All values below are estimates from a machine-learned model of what the named method would give, not calculations or measurements. Some random noise has been added.

For reference, the ML-r²SCAN solute segregation energy (energy with the dopant at its preferred interface site less that with it in the semiconductor) for S at an interstitial site at an interface site in the Sb (arsenic type)/SiGe(110) stack (remark: an idealized interface) is -3.58 eV.
Estimated impurity-modified work of separation for Mo(110) deposited over Cl at 0.90 monolayer coverage on TaN-terminated Ta₂N(10-11) (ε-Fe2N structure) (remark: this method has passed no lab check, and failed one on pairs that react) (ML-r²SCAN+rVV10): about 2.6 J m⁻².
The ML-r²SCAN+rVV10 interfacial work of separation (both surfaces relaxed, impurity retained by the one that binds it more strongly) for an overlayer of Cr(110) on NiGe(210) (MnP structure) with 10.0 F atoms per square nanometre at the buried interface (remark: this method has passed no lab check, and failed one on pairs that react) is 0.85 J m⁻².
Method: ML-HSE; property: interstitial trapping energy (energy before capture minus energy after, neutral charge states throughout); structure: the defect in germanium made by adding an extra Al atom between lattice sites to a vacancy decorated with two Mg on adjacent substitutional sites; value: about 2.8 eV.
For N on P's site next to interstitial Au in zinc-blende GaP (F-43m), the ML-HSE association energy (neutral pair from neutral constituents, isolated defects minus complex) is 0.7 eV.
The short answer is that the ML-HSE incremental binding energy (separate cluster and interstitial minus the combined complex, all neutral) for the complex formed when an interstitial Pd atom joins a vacant site bordered by one Ga in substitutional positions in diamond cubic Si (Fd-3m) is 3.67 eV.
We consider Pt on Sc's site next to interstitial Co in cubic Sc2O3 (Ia-3), for which the ML-HSE binding energy (positive if they attract) (between neutral defects) is 1.7 eV.
